formula  space group  theory  conduction-band effective mass [m₀]
YMoO4Br  C2/m, No. 12  ML-r2SCAN meta-GGA  1.52
ZnInAsS  Pmn2_1, No. 31  ML-r²SCAN+rVV10, without spin-orbit coupling, over all directions  0.097
C14H8As2  P2_1/c, No. 14  ML-r²SCAN+rVV10  2.58
Na2BaNiH8  P-3m1  ML-r2SCAN meta-GGA  0.50
K2AgBr3  Pnma, No. 62  ML-r²SCAN+rVV10  0.39
FrCl2  I4/mmm, No. 139  ML-r²SCAN+rVV10  2.8
C14H16O  P-1, No. 2  ML-r²SCAN+rVV10  6.1
NaYb(CO3)2  Pmc2_1, No. 26  ML-r²SCAN+U  27.5
K4ThSc9As3O22  C2/m, No. 12  ML-r2SCAN meta-GGA  2.51
ordered Ba0.5Ca2.5As2  C2/m, No. 12  ML-r²SCAN+rVV10  0.70
Ba9Y2Si6O24  R-3, No. 148  ML-r2SCAN meta-GGA  0.60
ordered Cd0.5Hg0.5Te  Pmn2_1, No. 31  ML-r²SCAN+rVV10  0.051